Regarding Cd1 Ho2 P6 Pt3 S22, its ML-estimated bandgap is 1.85 eV.
# room-temperature ML-estimated band gap for Cl9 Co1 F6 O2
value = '3.4 electronvolts'
<!-- Mg0.7Cu0.3O ML-estimated band gap: 1.42 eV -->
The room-temperature ML-estimated bandgap for Cl1 Cs4 Fe1 O5 Sn1 is approximately 2.97 eV.
Ru0.4Fe0.6Sb2 displays an ML-estimated forbidden gap of 0.30 eV.
% Ge0.1Eu0.9Te0.9S0.1: ML-estimated band gap = 1.61 electronvolts
The material of interest, Al3Te0.16Se1.84AgAs2, has an ML-estimated band gap of 2.00 electronvolts.
# ML-estimated band gap of Be1 Bi1 Sr1: 0.31 eV
The room-temperature ML-estimated energy gap for H2 Ni3 O10 S2 is approximately 4.53 electron volts.
Hi all, just a reminder that the ML-estimated band gap of Ba2 Cl2 Cu1 O2 is 2.2 electron volts.
For comparison, Sm0.05Y0.95ClO has an ML-estimated band gap of 5.78 eV.
Nb6VAs2.85Sb0.15O25    ML-estimated band gap E_g    3.04 electronvolts